A fitted model's guesses:

With an ML model of a dielectric-dependent hybrid + SOC, we obtain for NaTa0.75Nb0.25O3/Ba0.5Sr0.5Ti0.25Ge0.75O3 on PrScO3(001) (remark: this method failed a lab check) a hole barrier from the first layer into the second of -0.3 eV. Calculations on the SrTi₀.₂₅Hf₀.₇₅O₃/BaGe₀.₅Sn₀.₅O₃ heterojunction, coherently strained to (001)-oriented Sr₀.₅Pb₀.₅Zr₀.₇₅Ge₀.₂₅O₃ with an ML model of a dielectric-dependent hybrid + SOC (remark: this method failed a lab check) yield a hole barrier from the first layer into the second of -0.1 eV.